The numbers that follow are not calculations or measurements: all are machine-learned estimates of what the specified method would give. Some random noise has been added.

Next is the Cd-Cl pair (Cd(Zn)–Cl(Se)) in zinc-blende ZnSe, where surrogate HSE06 puts the binding energy of the complex (neutral defects, energy cost of separating the pair) at about 1.0 eV.
Method: surrogate r²SCAN; property: dopant segregation energy; structure: substitutional beryllium placed at the CrGe (FeSi type)-on-Si(111) interface (remark: an idealized interface); value: about -2.4 eV.
The E_bind (> 0 is attractive) for neutral defects that surrogate HSE06 assigns to Mo on Ge's site next to N on Ge's site in diamond-cubic Ge (Fd-3m) is about 2.3 eV.
Going by surrogate r²SCAN, the segregation energy (dopant energy at the best interface site minus that inside the semiconductor) for a single aluminum interstitial at an interface site in the ZrGe/Ge(110) stack (remark: an idealized interface) should be -2.15 eV.
With the surrogate r2SCAN+rVV10 functional, the separation energy per unit area (after relaxation, impurity kept on the side that minimizes the energy) for the Au(111)/TaSi2(11-21) stack with 0.94 ML of boron between the layers (remark: this method has passed no lab check, and failed one on pairs that react) works out to about 1.5 J/m2.
The surrogate r²SCAN dopant segregation energy (best interface site relative to the semiconductor interior, negative if the interface is preferred) for tantalum at an interstitial site at the buried interface of a-Ho2Si2O7-covered Si(001) (remark: an idealized interface; a learned potential made the glass) is about -0.3 eV.
According to surrogate HSE06, the binding energy (positive if they attract) (between neutral defects) for Al_Ge-C_Si in zinc-blende SiGe (ordered alloy structure) equals about 0.6 eV.
In this work, the interfacial segregation energy for silicon on the Ge sublattice placed at the PdGe-on-Ge(001) interface (remark: an idealized interface) at the surrogate r²SCAN level is about 0.5 eV.
For a vacancy whose nearest neighbours include one Zn and two Sn in α-germanium, the total association energy (energy released when the vacancy and all dopants come together, all species neutral) expected from surrogate HSE06 is about 2.6 eV.
According to surrogate HSE06, the association energy (energy released on pairing) for neutral defects for S on Ge's site next to interstitial Ta in diamond-cubic Ge (Fd-3m) equals 1.36 eV.
The predicted pair binding energy for neutral pair from neutral constituents (positive = bound) for a phosphorus–platinum defect pair (P_Ge–Pt_Ge) in Ge (germanium), using surrogate HSE06, is 1.6 eV.
In the case of a vacancy decorated with two Mg on adjacent substitutional sites in diamond cubic Si (#227) after capturing the platinum interstitial, the incremental binding energy (separate cluster and interstitial minus the combined complex, all neutral) from surrogate HSE06 is 2.41 eV.
Surrogate HSE06 pair binding energy (> 0 is attractive) for neutral defects for interstitial Au next to interstitial S in zinc-blende ZnSe (F-43m): 1.2 eV.
Result for the Fe_i-V_N associate in BN (F-43m), surrogate HSE06 level, E_bind for neutral defects (positive means attraction): 6.17 eV.
Note on the boron interstitial at the Ge(001) face beneath a layer of Ni3Ge (remark: an idealized interface): segregation energy per atom (most stable interface position minus a position inside the semiconductor) with surrogate r²SCAN is about -3.5 eV.
